* Nb5Pd25S8 in I4/m, (001) surface: ML-RPBE RPBE adsorption energy of H -0.10 eV
* Ca3ZnSi3 in C2/m: ML-DFT-r2SCAN estimated band-gap energy 0.00 eV
* Fm-3m CaF2(111) with a Fm-3m PbTe(111) overlayer: ML-r²SCAN+rVV10 with HSE06 band edges VBM of PbTe relative to CaF2 5.41 eV
* melt-quenched amorphous lanthanum silicon niobium oxide (La0.91Si0.07Nb0.02O1.555): ML-r²SCAN with HSE06's shift (remark: a learned potential made the glass; this method failed a lab check) estimated band gap energy by the Tauc method 4.88 eV